ML-HSE06 + spin-orbit coupling gives the interface of In$_{0.75}$Ga$_{0.25}$As$_{0.5625}$P$_{0.4375}$ with InAsP (P content 31.25%), (001) orientation, at the in-plane lattice constant of InP (remark: this method failed a lab check) an electron barrier from the first layer into the second of -0.12 eV.
ML-r2SCAN+rVV10 with HSE06 band edges gives a LaFeO$_{3}$(110) (Pnma)/ThO$_{2}$(111) (Fm$\bar{3}$m) stack a valence offset (film less substrate) of 0.69 eV.